formula; symmetry; method; Δn(589 nm)
monoclinic Li₃Cd₂PaS₆; C2/m; ML-r2SCAN shifted to the HSE06 gap; 0.079
orthorhombic Ba₃Dy₂Sn₃S₁₂; Pmc2₁; ML-r2SCAN shifted to the HSE06 gap; 0.071